* glassy zirconium titanium oxynitride (Zr0.67Ti0.33O0.839N0.774): ML-r²SCAN+rVV10 (remark: a learned potential made the glass) ΔE_f -2.59 eV per atom
* SiC:H glass (10 at.% Si, 81 at.% C and 9 at.% H, 2.399 g/cc): ML-r²SCAN+rVV10 (remark: a learned potential made the glass) ΔE_f 0.49 eV per atom
* glassy Se0.85In0.15: ML-r²SCAN+rVV10 (remark: a learned potential made the glass) ΔE_f -0.13 eV per atom
* glassy YBAlOx (Y:B:Al = 52:40:8): ML-r²SCAN+rVV10 (remark: a learned potential made the glass) ΔE_f -3.36 eV per atom
* amorphous C41P35Fe24 at 2.304 g/cm³: ML-r²SCAN+rVV10 (remark: a learned potential made the glass) ΔE_f 0.23 eV per atom
* glassy S0.41Te0.35Hf0.24: ML-r²SCAN+rVV10 (remark: a learned potential made the glass) ΔE_f -0.84 eV per atom
* glassy Ca0.48Nb0.35B0.17Ox: ML-r²SCAN+rVV10 (remark: a learned potential made the glass) ΔE_f -3.07 eV per atom
* glassy Mg0.45Si0.34Ba0.21Ox: ML-r²SCAN+rVV10 (remark: a learned potential made the glass) ΔE_f -3.09 eV per atom